* ScAl7Sn7Au49 in P312: ML-r2SCAN meta-GGA predicted band-gap energy 0.00 eV
* Os30H22Cu2N4O10 in P-1: ML-r2SCAN+rVV10 predicted band-gap energy 0.00 eV
* Nb2Se5 in Pm: ML-r2SCAN+rVV10 predicted band-gap energy 0.00 eV
* Li3Pr3Zr3Sb2Te15 in I4mm: ML-r2SCAN+rVV10 (remark: 4f levels left out) predicted band-gap energy 0.00 eV
* Lu7TiGa21Fe3Pd2 in Im-3m: ML-r2SCAN meta-GGA predicted band-gap energy 0.00 eV
* BaCe2Ir5 in R-3m: ML-r2SCAN meta-GGA predicted band-gap energy 0.00 eV
* MnTi6S12 in C2/m: ML-r2SCAN meta-GGA predicted band-gap energy 0.00 eV
* BeGa2Te2 in Cm: ML-r2SCAN+rVV10 predicted band-gap energy 0.33 eV